- Pr-Zn-Ga-Cu compound Pr3Zn3GaCu2 (P63/mmc): ML-DFT-r2SCAN plasma frequency 3.20 eV
- PaHfO4 (protactinium hafnium oxide) (I41/amd): ML-DFT-r2SCAN plasma frequency 1.22 eV
- Y6AlSi2 (yttrium aluminum silicide) (P-62m): ML-DFT-r2SCAN plasma frequency 1.85 eV
- Hf3ZrScTiMn4 (Imm2): ML-DFT-r2SCAN plasma frequency 2.15 eV
- Ba2CdGe3 (barium cadmium germanide) (C2/m): ML-DFT-r2SCAN plasma frequency 2.19 eV
- Co2Al (Cmmm): ML-DFT-r2SCAN plasma frequency 5.58 eV
- Nb-Ti-In compound Nb2Ti2In (P42/mnm): ML-DFT-r2SCAN plasma frequency 2.27 eV
- Ni-Ag-Zn compound NiAg8Zn2 (C2/m): ML-DFT-r2SCAN plasma frequency 6.62 eV
- Sc3NbSb3Te2S9 (Imm2): ML-r²SCAN+rVV10 plasma frequency 1.37 eV
- Sc-Co-Au compound Sc5Co4Au (P4/mmm): ML-DFT-r2SCAN plasma frequency 3.63 eV
- Ba4Zn3Ga2Ag3 (Cm): ML-DFT-r2SCAN plasma frequency 2.60 eV
- Y4SbZn3 (Pmm2): ML-DFT-r2SCAN plasma frequency 2.76 eV
- Ti4CuAg (Immm): ML-DFT-r2SCAN plasma frequency 2.96 eV
- V2Fe3Ge (P2/m): ML-DFT-r2SCAN plasma frequency 2.88 eV
- Cr-Fe-Rh compound CrFe4Rh5 (P4/mmm): ML-DFT-r2SCAN plasma frequency 3.94 eV
- Y2NiPd9 (I41/amd): ML-DFT-r2SCAN plasma frequency 3.03 eV
- CaCu2As2 (calcium copper arsenide) (P4/nmm): ML-DFT-r2SCAN plasma frequency 4.82 eV
- Sr-Sn-Bi-Pd compound Sr9Sn2Bi9Pd15 (P4/mmm): ML-DFT-r2SCAN plasma frequency 3.31 eV
- Sr-Hf-Al compound Sr2Hf3Al5 (Ibam): ML-DFT-r2SCAN plasma frequency 2.20 eV
- Ag2SbAsTe4 (P2/m): ML-r²SCAN+rVV10 plasma frequency 2.89 eV
- Ge2RhTiS6 (P21/c): ML-DFT-r2SCAN plasma frequency 1.29 eV
- Mg-Au-Zn compound Mg2AuZn3 (R-3m): ML-DFT-r2SCAN plasma frequency 6.46 eV
- Ga-Ir-Zn compound Ga4Ir3Zn (I4/mmm): ML-DFT-r2SCAN plasma frequency 4.74 eV
- Hf3Pa9Cu8IrRh3 (P-3m1): ML-DFT-r2SCAN plasma frequency 2.09 eV
- Ca-Rh-Pt compound Ca3RhPt8 (Fmmm): ML-DFT-r2SCAN plasma frequency 3.90 eV
- La-Sc-Zn-Ru compound LaSc2Zn12Ru3 (F-43m): ML-DFT-r2SCAN plasma frequency 2.42 eV
- ErNiGa (P-62m): ML-r²SCAN, from the Fermi surface mean plasma frequency 4.02 eV
- CsNpS3 (cesium neptunium sulfide) (Pm-3m): ML-r²SCAN+rVV10 plasma frequency 1.81 eV
- ScPdSe2 (scandium palladium selenide) (Pnma): ML-DFT-r2SCAN plasma frequency 2.11 eV
- SrLaNi2 (Fmm2): ML-DFT-r2SCAN plasma frequency 2.73 eV
- ThNb2Ge2S3 (Pm): ML-DFT-r2SCAN plasma frequency 2.26 eV
- Sr-Ir-Ag compound Sr6IrAg (C2/m): ML-r²SCAN+rVV10 plasma frequency 2.40 eV